At the ML-r2SCAN with HSE06 band edges level, Ag3Sb deposited on AlN(0001) (remark: this method failed a lab check) shows a p-type barrier height of 3.50 eV.
According to ML-r²SCAN, BaRa2Sn3As6O24 in P1 has an elastic modulus c33 of 100 GPa.
According to ML-r²SCAN, Sr4Nb2WO12 in R3m has a total IR intensity of 25825 km/mol.
At the ML-r2SCAN+rVV10 level, VNbSe4 in I4/mmm shows a percentage of solar radiation absorbed by an opaque slab of 59.6 %.
At the ML-r²SCAN level, Sr3PN in P4/mbm shows a κL,min of 0.718 W m-1 K-1.
According to ML-r²SCAN, Rh5Si2Ge in Pbam has a ρ × λ (worst axis) of 29.4 ×10⁻¹⁶ Ω m².
According to ML-r2SCAN shifted to the HSE06 gap, Ca2Sc2O5 in C2 has a refractive index n (λ → ∞) of 1.89.
At the ML-r²SCAN level, Mg2IrSn2 in P-42m shows a reflectance (λ = 450 nm) of 46.6 %.
According to ML-r2SCAN+rVV10, Cu16Cd8Sn7SiTi32 in I-42m has a magnetic moment per atom of 0.001 Bohr magnetons per atom.
According to ML-r2SCAN+rVV10, Hf3Ti2W6O28 in P-1 has a cohesive energy per atom of 6.93 eV/atom.
According to ML-r2SCAN + SOC, KZnSb in C2/m has a spin-splitting strength α in the conduction band of 0.0000 eV Å.
According to ML-HSE, ZnHfGeO5 in C2/c has a predicted Eg (with SOC) of 4.97 eV.